Crystal  Theory  Energy per unit area to separate the interface into unrelaxed slabs [J m⁻²]
single-layer GeSe/Mo(110) interface  ML-r2SCAN+rVV10  4.1
single-layer GeS/ZrC(100) interface  ML-r2SCAN+rVV10  1.0